Surrogate-model predictions

- R-3m RbHoS2(0001) on P42/ncm AuBr(001): estimated r²SCAN+rVV10 work of separation 0.3 J/m²
- Pnma LaInO3(001) on Pnma SrHfO3(001): estimated r²SCAN+rVV10 work of separation 3.1 J/m²
- Pm-3m SrHg(100) on Fddd TiGe2(111): estimated r²SCAN+rVV10 work of separation 1.9 J/m²
- Im-3m Nb(110) on P21/c NdPO4(001): estimated r²SCAN+rVV10 (remark: this method failed a lab check: work of separation) work of separation 1.6 J/m²
- Zr (101̄1) [P6₃/mmc]/La₂BiO₂ (103) [I4/mmm] interface: estimated r²SCAN+rVV10 work of separation 2.1 J/m²
- NaRhO₂ (0001) [R3̄m]/Ac₂O₃ (0001) [P3̄m1] interface: estimated r²SCAN+rVV10 work of separation 0.5 J/m²
- BiOI (001) [P4/nmm]/As₂S₃ (010) [P2₁/c] interface: estimated r²SCAN+rVV10 work of separation 0.2 J/m²
- Fd-3m Ge(110) on Fm-3m CaO(100): estimated r²SCAN+rVV10 work of separation 0.6 J/m²
- Li₂Te (111) [Fm3̄m]/AgCuS (001) [Cmcm] interface: estimated r²SCAN+rVV10 work of separation 0.6 J/m²
- Mo₂N (001) [I4₁/amd]/KI (110) [Fm3̄m] interface: estimated r²SCAN+rVV10 (remark: this method failed a lab check: work of separation) work of separation 0.5 J/m²
- Pt (110) [Fm3̄m]/TiSi₂ (111) [Fddd] interface: estimated r²SCAN+rVV10 work of separation 5 J/m²
- InAs (111)A [F4̄3m]/TlBiS₂ (011̄2) [R3̄m] interface: estimated r²SCAN+rVV10 work of separation 1.1 J/m²
- Cu₃Ge (001) [Pmmn]/Sr₂Si (001) [Pnma] interface: estimated r²SCAN+rVV10 (remark: this method failed a lab check: work of separation) work of separation 1.8 J/m²
- Zr₂Ni (211) [I4/mcm]/Ir (100) [Fm3̄m] interface: estimated r²SCAN+rVV10 work of separation 6.2 J/m²
- HfSiO₄ (101) [I4₁/amd]/LaVO₄ (010) [P2₁/c] interface: estimated r²SCAN+rVV10 work of separation 1.5 J/m²
- Ta₅Si₃ (110) [I4/mcm]/Ir₃Ge₇ (110) [Im3̄m] interface: estimated r²SCAN+rVV10 work of separation 3.8 J/m²
- IrGe₄ (0001) [P3₁21]/Cu (110) [Fm3̄m] interface: estimated r²SCAN+rVV10 work of separation 2.6 J/m²
- Fm-3m Ir(100) on P213 PtAl(110): estimated r²SCAN+rVV10 work of separation 4.5 J/m²
- HoTe (100) [Fm3̄m]/HfO₂ (111) [Fm3̄m] interface: estimated r²SCAN+rVV10 (remark: this method failed a lab check: work of separation) work of separation 0.8 J/m²
- CrGeTe₃ (0001) [R3̄]/ZnAl₂S₄ (111) [Fd3̄m] interface: estimated r²SCAN+rVV10 work of separation 0.6 J/m²
- Ba (110)/SiC (101̄0) (4H structure) interface: estimated r²SCAN+rVV10 (remark: this method failed its lab check) work of separation 2.3 J/m²
- PdAs₂ (100) [Pa3̄]/ThRh₃ (110) [Pm3̄m] interface: estimated r²SCAN+rVV10 work of separation 3.3 J/m²
- Ru (0001)/WO₂ (100) (tugarinovite structure) interface: estimated r²SCAN+rVV10 (remark: this method has passed no lab check, and failed one on pairs that react) work of separation 2.4 J/m²
- TiRe (100) [Pm3̄m]/Zr (0001) [P6₃/mmc] interface: estimated r²SCAN+rVV10 work of separation 5.7 J/m²